At room temperature, NdSb₂ has an ML-estimated formation energy of -0.96 eV/atom.
At room temperature, Mg3FePS6 has an ML-estimated formation energy of -1.16 eV/atom.
At room temperature, Tb2NCl3 has an ML-estimated formation energy of -2.36 eV/atom.
At room temperature, Zr5.74Hf0.21Cr0.85Te2.2 has an ML-estimated formation energy of -0.50 eV/atom.
At room temperature, V₄Mg₄SiO₁₆ has an ML-estimated formation energy of -2.61 eV/atom.
At room temperature, CaCs₂O₂ has an ML-estimated formation energy of -2.07 eV/atom.
At room temperature, IBr₄ has an ML-estimated formation energy of -0.18 eV/atom.
At room temperature, ScCl has an ML-estimated formation energy of -1.59 eV/atom.
At room temperature, FeAg₂EuS₄ [I4̄2m, tetragonal] has an ML-estimated formation energy of -0.84 eV/atom.
At room temperature, Mo₇C₃ has an ML-estimated formation energy of -0.13 eV/atom.